Surrogate-model predictions

We ran estimated r2SCAN+rVV10 on Cu(001) on a HfSiO<sub>4</sub>(100) substrate (remark: this method failed a lab check: a work of adhesion's change between two substrates) and found that its interfacial work of separation is 0.92 J/m2. We ran estimated r2SCAN+rVV10 on the Bi<sub>4</sub>Se<sub>3</sub>(0001) [R-3m]/Bi<sub>2</sub>O<sub>2</sub>Se(103) [I4/mmm] interface (remark: this method failed a lab check: work of separation) and found that its interfacial work of separation is 0.43 J/m2. When the ZrTe(10-11) [P-6m2]/Cu(111) [Fm-3m] interface is calculated with estimated r2SCAN+rVV10, the interfacial work of separation is 2.51 J/m2. When the Zr<sub>3</sub>AlN(010) [Cmcm]/TiGe<sub>2</sub>(010) [Fddd] interface is calculated with estimated r2SCAN+rVV10, the interfacial work of separation is 3.33 J/m2. We ran estimated r2SCAN+rVV10 on the YB<sub>4</sub>(100) [P4/mbm]/YTaO<sub>4</sub>(010) [P2/c] interface (remark: this method failed a lab check: work of separation) and found that its interfacial work of separation is 1.14 J/m2. When the SnSe<sub>2</sub>(0001) [P-3m1]/YI<sub>3</sub>(0001) [R-3] interface is calculated with estimated r2SCAN+rVV10, the interfacial work of separation is 0.19 J/m2. We ran estimated r2SCAN+rVV10 on the AlInP<sub>2</sub>(112) [P-4m2] [zincblende (110)]/CaNb<sub>2</sub>O<sub>4</sub>(011) [Pbcm] interface and found that its interfacial work of separation is 1.42 J/m2. When the Ag<sub>3</sub>Sn(001) [Pmmn]/VP(10-10) [P6<sub>3</sub>/mmc] interface is calculated with estimated r2SCAN+rVV10, the interfacial work of separation is 1.51 J/m2. We ran estimated r2SCAN+rVV10 on P3121 BaZnO2(10-12) on Fm-3m SnF3(100) and found that its interfacial work of separation is 1.53 J/m2. When Cmcm VB(010) on Fm-3m RbI(110) is calculated with estimated r2SCAN+rVV10 (remark: this method failed a lab check: work of separation), the interfacial work of separation is 0.58 J/m2. We ran estimated r2SCAN+rVV10 on the LaGa<sub>2</sub>(0001) [P6/mmm]/Tl<sub>2</sub>O(0001) [R-3m] interface (remark: this method failed a lab check: work of separation) and found that its interfacial work of separation is 1.2 J/m2. When P-6m2 WN(10-10) on Pm-3m TiTc(100) is calculated with estimated r2SCAN+rVV10, the interfacial work of separation is 3.32 J/m2. We ran estimated r2SCAN+rVV10 on Fm-3m TiN(100) on I41/amd BaCu2O2(001) (remark: this method failed a lab check: work of separation) and found that its interfacial work of separation is 1.34 J/m2. We ran estimated r2SCAN+rVV10 on the SnSe(100) [Pnma]/BaTiF<sub>6</sub>(11-20) [R-3m] interface and found that its interfacial work of separation is 0.23 J/m2. We ran estimated r2SCAN+rVV10 on the Fe(110) [Im-3m]/KHgF<sub>3</sub>(100) [Pm-3m] interface (remark: this method failed a lab check: work of separation) and found that its interfacial work of separation is 2.49 J/m2. We ran estimated r2SCAN+rVV10 on the CaPtO<sub>3</sub>(110) [Cmcm]/RuIn<sub>3</sub>(101) [P4<sub>2</sub>/mnm] interface and found that its interfacial work of separation is 2.88 J/m2. When the Ta<sub>5</sub>Ge<sub>3</sub>(101) [I4/mcm]/GaN(11-20) [P6<sub>3</sub>mc] interface is calculated with estimated r2SCAN+rVV10 (remark: this method failed a lab check: work of separation), the interfacial work of separation is 2.83 J/m2. When Pb(111) on a Zr-terminated CaZrO<sub>3</sub>(010) substrate is calculated with estimated r2SCAN+rVV10 (remark: this method failed a lab check: a work of adhesion's change between two substrates), the interfacial work of separation is 0.58 J/m2. When the LaB<sub>6</sub>(111) [Pm-3m]/TiB<sub>2</sub>(0001) [P6/mmm] interface is calculated with estimated r2SCAN+rVV10, the interfacial work of separation is 4.08 J/m2. When the Si<sub>3</sub>N<sub>4</sub>(10-10) [P31c]/GdGaO<sub>3</sub>(001) [Pnma] interface is calculated with estimated r2SCAN+rVV10, the interfacial work of separation is 4.12 J/m2. When CuAu(101) on a ZrC(001) substrate is calculated with estimated r2SCAN+rVV10 (remark: this method has passed no lab check, and failed one on pairs that react), the interfacial work of separation is 2.13 J/m2. When the Pt(111) [Fm-3m]/Mn<sub>5</sub>Ge<sub>3</sub>(10-10) [P6<sub>3</sub>/mcm] interface is calculated with estimated r2SCAN+rVV10, the interfacial work of separation is 4.07 J/m2. We ran estimated r2SCAN+rVV10 on the LaOCl(001) [P4/nmm]/AgInO<sub>2</sub>(01-12) [R-3m] interface and found that its interfacial work of separation is 0.46 J/m2. We ran estimated r2SCAN+rVV10 on the W(110) [Im-3m]/AgAlSe<sub>2</sub>(101) [I-42d] interface (remark: this method failed a lab check: work of separation) and found that its interfacial work of separation is 2.05 J/m2.